Calculated results with some random noise added

Calculations on substitutional Y on the Al site adjacent to substitutional Zr on the Al site (Y(Al)–Zr(Al)) in α-aluminum(III) oxide with approximate DFT-HSE06 yield a transition level above valence band (0/-1) of 6.95 eV. With approximate DFT-HSE06, we obtain for substitutional Mg on the Hf site adjacent to substitutional Nb on the Hf site (Mg(Hf)–Nb(Hf)) in monoclinic hafnium(IV) oxide (P21/c, No. 14) a transition level above valence band (-2/-3) of 4.77 eV.